Surrogate-model predictions

Compound  Space group  Case  Theory  Remark  Result
baddeleyite-type hafnium oxide  -  sulfur–sodium complex (S(O)–Na(i))  ML-HSE06  shallow levels aren't counted  E_CBM - E(1+/3+) 3.85 eV
alpha-quartz silica  P3_221  scandium–fluorine complex (Sc(Si)–F(i))  ML-estimated HSE06  shallow levels aren't counted  E_CBM - E(2−/1−) 4.35 eV
m-zirconia  -  carbon–lithium complex (C(Zr)–Li(i))  estimated HSE06  -  association energy for C(Zr) (q = +1) + Li(i) (q = +1) → (C(Zr)–Li(i)) (q = +2) (positive = bound) 0.99 eV
aluminum nitride  -  interstitial silver (Ag(i)) diffusion, neutral  ML-estimated HSE06  -  migration barrier 0.46 eV
rutile germanium dioxide  P4_2/mnm  carbon–selenium complex (C(O)–Se(O))  surrogate HSE06  -  association energy for C(O) (q = +4) + Se(O) (q = 0) → (C(O)–Se(O)) (q = +4) (positive = bound) 1.25 eV
monoclinic alumina  C2/m  interstitial iron (Fe(i)) diffusion, θ-phase, neutral  ML-HSE06  -  migration barrier 0.14 eV
zinc-blende GaSb  F-43m  Li on Ga's site next to a vacancy of Ga  ML-estimated HSE06  -  association energy for Li(Ga) (q = -2) + Va(Ga) (q = -1) + 2 h⁺ → (Li(Ga)–Va(Ga)) (q = -1) (positive = bound) 0.37 eV
gallium phosphide  -  silver–tantalum complex (Ag(Ga)–Ta(Ga))  ML-HSE06  -  association energy for Ag(Ga) (q = -2) + Ta(Ga) (q = 0) → (Ag(Ga)–Ta(Ga)) (q = -2) (positive = bound) 0.18 eV
gallium arsenide  -  phosphorus–sodium complex (P(Ga)–Na(i))  ML-estimated HSE06  -  association energy for P(Ga) (q = 0) + Na(i) (q = +1) + 2 e⁻ → (P(Ga)–Na(i)) (q = -1) (positive = bound) 0.43 eV
cubic calcium fluoride  Fm-3m  boron–molybdenum complex (B(Ca)–Mo(Ca))  ML-estimated HSE06  shallow levels aren't counted  E(1−/0) - E_VBM 7.34 eV
hexagonal tantalum nitride  P-6m2  diffusion of tantalum-site tin via tantalum vacancies, WC-type  ML-predicted r²SCAN  -  migration barrier 3.64 eV
bixbyite indium oxide  -  molybdenum–yttrium complex (Mo(In)–Y(In))  ML-HSE06  -  association energy for Mo(In) (q = +2) + Y(In) (q = 0) → (Mo(In)–Y(In)) (q = +2) (positive = bound) 0.1 eV